{"compound": "Sr2Re3Si5", "space_group": "P63/m", "method": "ML-r2SCAN", "shear-wave speed cs [km/s]": 2.89}
{"compound": "MgCu₂F₆", "space_group": "#58", "method": "ML-r2SCAN", "shear-wave speed cs [km/s]": 2.69}
{"compound": "In₂CuRh₃", "space_group": "#123", "method": "ML-r2SCAN", "shear-wave speed cs [km/s]": 2.53}
{"compound": "YPuB₂", "space_group": "#62", "method": "ML-r2SCAN", "shear-wave speed cs [km/s]": 2.80}
{"compound": "In₅Mn", "space_group": "#140", "method": "ML-r2SCAN", "shear-wave speed cs [km/s]": 1.45}
{"compound": "Al₅P₃Se₃", "space_group": "#25", "method": "ML-r2SCAN", "shear-wave speed cs [km/s]": 3.35}
{"compound": "V2Rh9Ba", "space_group": "P4/mmm", "method": "ML-r2SCAN", "shear-wave speed cs [km/s]": 2.89}
{"compound": "In₃MnZr₅", "space_group": "#189", "method": "ML-r2SCAN", "shear-wave speed cs [km/s]": 2.64}